# Neural-network predictions for materials that may not exist (not simulated directly)

Mg8CdGa4GeS17 [#146] was studied in ML-r2SCAN, where its electron effective mass equals 0.49 m0.
Sr2Ca3As4 [#14] was studied in ML-r²SCAN+rVV10, where its electron effective mass equals 0.99 m0.
Ge2TePt3Se6 [#60] was studied in ML-r²SCAN+rVV10, where its electron effective mass equals 0.41 m0.
Within ML-r2SCAN, NbFeRuAl [#216] is found to have an electron effective mass of 0.35 m0.
BeTiGeO5 [#62] was studied in ML-r2SCAN, where its electron effective mass equals 3.7 m0.
Within ML-r²SCAN+rVV10, Ca6SbAsPI3 [#2] is found to have an electron effective mass of 0.49 m0.
GaSnTaO6 [#102] was studied in ML-r²SCAN+rVV10, where its electron effective mass equals 0.76 m0.
NiNb2O6 [#2] was studied in ML-r²SCAN+U, where its electron effective mass equals 2.8 m0.
Within ML-r²SCAN+rVV10, C6H6N4O3Pt [#14] is found to have an electron effective mass of 3.8 m0.
KAcTi2BrF9 [P21212] was studied in ML-r2SCAN, where its electron effective mass equals 29 m0.
Within ML-r²SCAN+rVV10, Ge18H20I6O6 [#1] is found to have an electron effective mass of 1.33 m0.
Na2IrH2F8 [#12] was studied in ML-r2SCAN, where its electron effective mass equals 31 m0.
Rb2ZrH6 [#40] was studied in ML-r2SCAN, where its electron effective mass equals 1.51 m0.
NaNbF6 [R-3] was studied in ML-r2SCAN, where its electron effective mass equals 30 m0.
Within ML-r2SCAN, MnSb7Cl12 [#2] is found to have an electron effective mass of 1.39 m0.
Within ML-r²SCAN+U, Y3NiAlO7 [#173] is found to have an electron effective mass of 10.5 m0.
Sr3Ca6SiSb2N2 [#164] was studied in ML-r²SCAN+rVV10, where its electron effective mass equals 0.28 m0.
Within ML-r²SCAN+rVV10, C6H16Ge2Br4S2 [#14] is found to have an electron effective mass of 1.30 m0.
Within ML-r²SCAN+rVV10, CuTaWO7 [#15] is found to have an electron effective mass of 2.9 m0.
CrF3·6H2O [#167] was studied in ML-r²SCAN+U+rVV10, where its electron effective mass equals 13.3 m0.
Mg4(CN2)3Cl2 [#164] was studied in ML-r²SCAN+rVV10, where its electron effective mass equals 0.92 m0.
Within ML-r2SCAN, SrMn3Ag2PdF12 [C2/m] is found to have an electron effective mass of 5.1 m0.
HgSc2O4 [#2] was studied in ML-r2SCAN, where its electron effective mass equals 1.02 m0.
ZnH31C31Se2O12 [#2] was studied in ML-r²SCAN+rVV10, where its electron effective mass equals 9.6 m0.
Ca2SiTe2S2 [P21/m] was studied in ML-r²SCAN+rVV10, where its electron effective mass equals 0.46 m0.
Within ML-HSE06 with spin-orbit coupling where it matters, over all directions, ZnLu2GeN4 [#121] is found to have an electron effective mass of 0.28 m0.
Within ML-r²SCAN+rVV10, Ge10H10FNO3Te [#2] is found to have an electron effective mass of 1.01 m0.
C15H10ClN3O5 [#2] was studied in ML-r²SCAN+rVV10, where its electron effective mass equals 8.1 m0.
PbAl2F8 [#15] was studied in ML-r²SCAN+rVV10, where its electron effective mass equals 1.22 m0.
Within ML-HSE06 with spin-orbit coupling where it matters, over all directions, Ra2SiSb4 [#122] is found to have an electron effective mass of 0.44 m0.
Within ML-r²SCAN+rVV10, ordered Cs1.5K0.5AgSb [#6] is found to have an electron effective mass of 0.43 m0.
Sm2O3 [#12] was studied in ML-r2SCAN, where its electron effective mass equals 1.09 m0.